- Au8Ga4Zn2MnY2 (space group P1, No. 1): ML-DFT-r2SCAN unscreened Drude ħω_p 4.1 eV
- CoIn4Au3Ba2 (space group P-4m2, No. 115): ML-DFT-r2SCAN unscreened Drude ħω_p 3.3 eV
- Zn3Ru4AlPt2 (space group P-4m2, No. 115): ML-DFT-r2SCAN unscreened Drude ħω_p 4.3 eV
- Rh24IrIn3Hf20 (space group Immm, No. 71): ML-DFT-r2SCAN unscreened Drude ħω_p 3.3 eV
- NbCMn4 (space group F-43m, No. 216): ML-DFT-r2SCAN unscreened Drude ħω_p 1.7 eV
- V2Co2Ge3Pd4Au (space group P4/nmm, No. 129): ML-DFT-r2SCAN unscreened Drude ħω_p 3.2 eV
- Sc3Zn14Pt9Rh4 (space group I4mm): ML-DFT-r2SCAN unscreened Drude ħω_p 3.6 eV
- La3Te4 (space group C2/m): ML-r2SCAN+rVV10 unscreened Drude ħω_p 2.2 eV